Estimated by a model fitted to DFT

{"formula": "CaF2(111) (fluorite structure) covered by Cd(0001)", "xc": "ML-predicted r2SCAN+rVV10", "remark": "this method failed a lab check: a work of adhesion's change between two substrates", "interfacial work of separation [J m-2]": 0.33}
{"formula": "tetragonal YSi2(001) on top of antifluorite Rh2P(111)", "xc": "ML-predicted r2SCAN+rVV10", "interfacial work of separation [J m-2]": 2.87}
{"formula": "L21 Co2FeAl(100) on top of tetragonal CoSn2(101)", "xc": "ML-predicted r2SCAN+rVV10", "interfacial work of separation [J m-2]": 2.91}
{"formula": "trigonal Se(10-10) on top of rhombohedral CaCN2(11-20)", "xc": "ML-predicted r2SCAN+rVV10", "interfacial work of separation [J m-2]": 0.38}
{"formula": "tetragonal CdAs2(100) on top of orthorhombic FeP2(010)", "xc": "ML-predicted r2SCAN+rVV10", "interfacial work of separation [J m-2]": 1.03}
{"formula": "L10 NbIr(101) on top of trigonal SrSb2O6(10-11)", "xc": "ML-predicted r2SCAN+rVV10", "remark": "this method failed a lab check: work of separation", "interfacial work of separation [J m-2]": 2.74}
{"formula": "tetragonal TiGa3(101) on top of orthorhombic RuB2(001)", "xc": "ML-predicted r2SCAN+rVV10", "interfacial work of separation [J m-2]": 3.88}
{"formula": "Cmcm NiB(010) on P6/mmm BaAg5(10-10)", "xc": "ML-predicted r2SCAN+rVV10", "interfacial work of separation [J m-2]": 1.87}
{"formula": "MgSiN2(100) (β-NaFeO2 structure) covered by Mo(110)", "xc": "ML-predicted r2SCAN+rVV10", "remark": "this method failed its lab check", "interfacial work of separation [J m-2]": 2.54}
{"formula": "P4/mmm CoPt(001) on Im-3m W(100)", "xc": "ML-predicted r2SCAN+rVV10", "interfacial work of separation [J m-2]": 5.28}
{"formula": "C2/m Sc2Si2O7(010) on I4/mmm Na4OI2(001)", "xc": "ML-predicted r2SCAN+rVV10", "interfacial work of separation [J m-2]": 0.45}
{"formula": "hexagonal LaGa2(0001) on top of hexagonal SrCuAs(0001)", "xc": "ML-predicted r2SCAN+rVV10", "remark": "this method failed a lab check: work of separation", "interfacial work of separation [J m-2]": 1.23}
{"formula": "cubic YPd3(111) on top of cubic TmAu(111)", "xc": "ML-predicted r2SCAN+rVV10", "interfacial work of separation [J m-2]": 2.8}
{"formula": "cubic C(100) on top of cubic Xe(111)", "xc": "ML-predicted r2SCAN+rVV10", "interfacial work of separation [J m-2]": 0.53}
{"formula": "A15 Nb3Au(100) on top of monoclinic Lu2WO6(101)", "xc": "ML-predicted r2SCAN+rVV10", "remark": "this method failed a lab check: work of separation", "interfacial work of separation [J m-2]": 2.55}
{"formula": "marcasite-type CuSe2(010) on top of cubic CoSi2(111)", "xc": "ML-predicted r2SCAN+rVV10", "interfacial work of separation [J m-2]": 1.14}
{"formula": "P63/mcm Ti5Si3(10-10) on I4/m Zr5Te4(110)", "xc": "ML-predicted r2SCAN+rVV10", "interfacial work of separation [J m-2]": 2.3}
{"formula": "In2O3(0001) (corundum structure) covered by Hf(0001)", "xc": "ML-predicted r2SCAN+rVV10", "remark": "this method failed a lab check: a work of adhesion's change between two substrates", "interfacial work of separation [J m-2]": 4.9}
{"formula": "tetragonal Nb5Te4(110) on top of cubic ScS(100)", "xc": "ML-predicted r2SCAN+rVV10", "interfacial work of separation [J m-2]": 0.67}
{"formula": "tetragonal ZrS(001) on top of α-CdP2(110)", "xc": "ML-predicted r2SCAN+rVV10", "remark": "this method failed a lab check: work of separation", "interfacial work of separation [J m-2]": 0.5}
{"formula": "P63/mmc Ti3Al(0001) on I4/m Nb5Te4(100)", "xc": "ML-predicted r2SCAN+rVV10", "interfacial work of separation [J m-2]": 1.59}
{"formula": "hexagonal YCu5(10-10) on top of aragonite-type NdBO3(100)", "xc": "ML-predicted r2SCAN+rVV10", "remark": "this method failed a lab check: work of separation", "interfacial work of separation [J m-2]": 1.66}
{"formula": "P-31m Ta2N(10-10) on R-3m NaHF2(01-12)", "xc": "ML-predicted r2SCAN+rVV10", "remark": "this method failed a lab check: work of separation", "interfacial work of separation [J m-2]": 0.94}
{"formula": "trigonal SrMg2N2(0001) on top of orthorhombic Ba3P4(100)", "xc": "ML-predicted r2SCAN+rVV10", "interfacial work of separation [J m-2]": 0.88}